{"compound": "tetragonal Al₃Ir₅", "space_group": "I4/mcm, no. 140", "system": "(1 0 1) face", "method": "ML-GGA-PBEsol", "surface formation energy [J/m2]": 2.4}